Surrogate-model predictions

Within surrogate HSE06, Ge_i diffusion in tetragonal ZrO2 (q=0) is found to have a migration barrier of 1.27 eV.